Estimates, from a fitted model

# ML-estimated elastic constant C11 [gigapascals]; ML-estimated thermal conductivity κ [W m⁻¹ K⁻¹]; ML-estimated melting temperature [K]
Al0.3Sc0.7N, 395 9.0 2514
DyRu4Bi12, 125 1.85 1024
Ga2Ni2HN, 229 22.7 1038
AlCo3, 217 45.9 1536
In0.61Sc0.39N, 252 12.8 1854
TmRu, 214 77 2005
MnSiGe2, 180 10.2 987
TaNbNi, 316 12.6 1914